YGa3O6 [P63/mmc], (21-30) slab, from the bulk band edges
functional: ML-DFT-r2SCAN
VBM depth below vacuum: 6.49 eV

K2LiSi4As5Te2 [Cmc21], (010) surface, from the bulk band edges
functional: ML-r²SCAN+rVV10
VBM depth below vacuum: 3.28 eV

NaNd2OsO6 [P21/c], (010) slab, from the bulk band edges
functional: ML-DFT-r2SCAN
remark: 4f levels left out
VBM depth below vacuum: 4.92 eV

monoclinic CsHSO4, (100) slab, from the bulk band edges
functional: ML-r²SCAN+rVV10
VBM depth below vacuum: 7.09 eV